Estimated by a model fitted to DFT

* Ni3S2(10-11)/NbSe2(0001): ML-r2SCAN+rVV10 ideal work of separation (W_sep) 0.6 J/m²
* CoB(001)/SrO(100): ML-r2SCAN+rVV10 (remark: this method failed a lab check: work of separation) ideal work of separation (W_sep) 1.1 J/m²
* rhombohedral GeTe(11-20)/KDyS2(10-14): ML-r2SCAN+rVV10 ideal work of separation (W_sep) 0.4 J/m²
* Pca21 ZrO2(100) on P4/mbm KAlF4(001): ML-r2SCAN+rVV10 ideal work of separation (W_sep) 0.3 J/m²
* Nb4AlC3(0001)/Pd7Se4(110): ML-r2SCAN+rVV10 ideal work of separation (W_sep) 3.8 J/m²
* Pt3Ge(112)/ThNi2(10-11): ML-r2SCAN+rVV10 ideal work of separation (W_sep) 3.9 J/m²
* TmIn3(100)/Ti3AlC(100): ML-r2SCAN+rVV10 ideal work of separation (W_sep) 2.6 J/m²
* YIr2(111)/TcP3(100): ML-r2SCAN+rVV10 (remark: this method failed a lab check: work of separation) ideal work of separation (W_sep) 3.4 J/m²
* ZrNi3(0001)/ZnCN2(100): ML-r2SCAN+rVV10 (remark: this method failed a lab check: work of separation) ideal work of separation (W_sep) 1.5 J/m²
* Immm V3B4(001) on Fm-3m PbS(100): ML-r2SCAN+rVV10 (remark: this method failed a lab check: work of separation) ideal work of separation (W_sep) 2.4 J/m²
* BaMoO4(001)/K2PtS2(001): ML-r2SCAN+rVV10 ideal work of separation (W_sep) 0.3 J/m²
* Pnma SrCaSi(001) on Pbcn BiVO4(010): ML-r2SCAN+rVV10 ideal work of separation (W_sep) 1.4 J/m²
* HoHg(110)/Sr2PdO3(001): ML-r2SCAN+rVV10 (remark: this method failed a lab check: work of separation) ideal work of separation (W_sep) 1.7 J/m²
* Ir(111)/IrO2(110): ML-r2SCAN+rVV10 ideal work of separation (W_sep) 2.5 J/m²
* Ni2In3(0001)/Ba3V2O8(0001): ML-r2SCAN+rVV10 (remark: this method failed a lab check: work of separation) ideal work of separation (W_sep) 0.4 J/m²
* Ni3S2(21-31)/YB6(110): ML-r2SCAN+rVV10 ideal work of separation (W_sep) 1.7 J/m²
* P-6m2 NbN(10-10) on P63/mmc Hf3Al3C5(0001): ML-r2SCAN+rVV10 ideal work of separation (W_sep) 3.5 J/m²
* SmRh(111)/monoclinic MoO2(10-1): ML-r2SCAN+rVV10 ideal work of separation (W_sep) 2.7 J/m²
* Li(110)/ThN(111): ML-r2SCAN+rVV10 ideal work of separation (W_sep) 1.7 J/m²
* LaCuO3(01-12)/ZrRu(110): ML-r2SCAN+rVV10 ideal work of separation (W_sep) 6.4 J/m²
* NiMnSb(111)/HoTe(100): ML-r2SCAN+rVV10 ideal work of separation (W_sep) 1.6 J/m²
* CoSi(110)/NiMnSb(111): ML-r2SCAN+rVV10 ideal work of separation (W_sep) 3.3 J/m²
* NbGa3(112)/Cu(111): ML-r2SCAN+rVV10 ideal work of separation (W_sep) 3 J/m²
* PdCoO2(01-12)/FeCo(110): ML-r2SCAN+rVV10 ideal work of separation (W_sep) 3 J/m²